## BiGaO3/KTaO3 heterostructure, strained to LSAT (001)
an ML model of a dielectric-dependent hybrid with spin–orbit coupling results
remark: this method failed a lab check
electron barrier from the first layer into the second: -0.43 eV

## BaTiO3/YxBi1−xScO3 (x = 0.5) heterostructure, strained to KTaO3 (001)
an ML model of a dielectric-dependent hybrid with spin–orbit coupling results
remark: this method failed a lab check
electron barrier from the first layer into the second: 1.74 eV

## β-Al1.25In0.5Ga0.25O3/β-Ga2O3 heterostructure, strained to β-Al0.25Ga1.75O3 (010)
an ML model of a dielectric-dependent hybrid with spin–orbit coupling results
remark: this method failed a lab check
electron barrier from the first layer into the second: -0.38 eV

## SrxCa1−xSnO3 (x = 0.5)/LaGaxSc1−xO3 (x = 0.5) heterostructure, strained to BaSnO3 (001)
an ML model of a dielectric-dependent hybrid with spin–orbit coupling results
remark: this method failed a lab check
electron barrier from the first layer into the second: 2.70 eV

## La0.5Y0.5Ga0.5Lu0.5O3/AgNbO3 heterostructure, strained to NaNbO3 (001)
an ML model of a dielectric-dependent hybrid with spin–orbit coupling results
remark: this method failed a lab check
electron barrier from the first layer into the second: -3.90 eV

## PbGeO3/SrHfxTi1−xO3 (x = 0.25) heterostructure, strained to CaTiO3 (001)
an ML model of a dielectric-dependent hybrid with spin–orbit coupling results
remark: this method failed a lab check
electron barrier from the first layer into the second: 2.00 eV

## β-Ga2O3/β-Al1.5In0.5O3 on β-Al1.25Ga0.75O3(010)
an ML model of a dielectric-dependent hybrid with spin–orbit coupling results
remark: this method failed a lab check
electron barrier from the first layer into the second: 0.77 eV

## CaSnO3/BaSnxTi1−xO3 (x = 0.25) heterostructure, strained to K0.5Na0.5Ta0.5Nb0.5O3 (001)
an ML model of a dielectric-dependent hybrid with spin–orbit coupling results
remark: this method failed a lab check
electron barrier from the first layer into the second: -0.67 eV

## LaxBi1−xScO3 (x = 0.5)/PbSnO3 heterostructure, strained to AgNbO3 (001)
an ML model of a dielectric-dependent hybrid with spin–orbit coupling results
remark: this method failed a lab check
electron barrier from the first layer into the second: -0.91 eV

## β-Al2O3/β-AlIn0.5Ga0.5O3 on β-AlGaO3(001)
an ML model of a dielectric-dependent hybrid with spin–orbit coupling results
remark: this method failed a lab check
electron barrier from the first layer into the second: -1.86 eV

## β-Al1.25In0.5Ga0.25O3/β-Al0.25In0.25Ga1.5O3 on β-Ga2O3(−201)
an ML model of a dielectric-dependent hybrid with spin–orbit coupling results
remark: this method failed a lab check
electron barrier from the first layer into the second: -0.51 eV

## NaSbO3/Sr0.5Pb0.5TiO3 on CaSnO3(001)
an ML model of a dielectric-dependent hybrid with spin–orbit coupling results
remark: this method failed a lab check
electron barrier from the first layer into the second: 1.12 eV